A fitted model's guesses for known or invented materials.

ML-HSE06 run on NiSi₃P₄ (Pmc2₁, orthorhombic), (010)-oriented surface, from the bulk band edges finished: ionization energy = 5.24 eV
ML-HSE06 run on CaIn₂HfO₆ (R3, rhombohedral) finished: ε∞ = 3.86
ML-r²SCAN run on U2Mn3Al2Si3 (Pnma) finished: predicted VBM–CBM gap = 0.00 eV
ML-r2SCAN+D3 run on Ge₁₁Se₆Si₃Te₈₀ glass (remark: a learned potential made the glass) finished: per-atom formation energy = 0.07 eV per atom
ML-r2SCAN+rVV10 run on Sr₂La₂Se₅ (Cmce, orthorhombic), (100)-oriented surface finished: ionization energy = 4.78 eV
ML-r²SCAN run on CuSe (F4̄3m, cubic), Se–Cu antisite pair, charge: 0 finished: formation energy of a close antisite pair = 2.41 eV
ML-r2SCAN+rVV10 run on Ti₀.₆₃Al₀.₃₇O₁.₈₁₅ glass (remark: a learned potential made the glass) finished: Young's modulus E = 138 GPa
ML-r²SCAN run on Y2N (I41/amd), (110) surface finished: work function φ = 2.70 eV
ML-r²SCAN run on Ni, dilute Sn dopant finished: ΔH_sol (elemental solute reference) = 0.05 eV
ML-HSE06 + spin-orbit coupling run on GaAsSb (Sb fraction 0.9375)/In₀.₀₆₂₅Al₀.₉₃₇₅As₀.₆₂₅Sb₀.₃₇₅ heterojunction, (110) orientation, at the in-plane lattice constant of InAs₀.₅P₀.₅ (remark: this method failed a lab check) finished: valence band step from In₀.₀₆₂₅Al₀.₉₃₇₅As₀.₆₂₅Sb₀.₃₇₅ to GaAs₀.₀₆₂₅Sb₀.₉₃₇₅ = 0.79 eV
ML-r²SCAN run on GaAl₄As₅ (I4̄, tetragonal) finished: ΔEf = -0.58 eV per atom
ML-r²SCAN run on nickel/AlGaN₂(0001) metal-semiconductor junction finished: specific interfacial energy = 1.78 J/m2
ML-r2SCAN with HSE06's shift run on amorphous Ge46S29Te25 (remark: a learned potential made the glass; this method failed a lab check) finished: predicted Tauc optical gap = 0.64 eV
ML-r²SCAN run on Ba3YMg3 (P6/mmm) finished: predicted VBM–CBM gap = 0.00 eV
ML-r²SCAN run on Cs₄ZnRh₂Au₂ (Pm, monoclinic) finished: room-temperature resistivity = 74 μΩ-cm
ML-r²SCAN run on TiSiAl₂ (I4/mmm, tetragonal), (100)-oriented surface finished: work function φ = 4.30 eV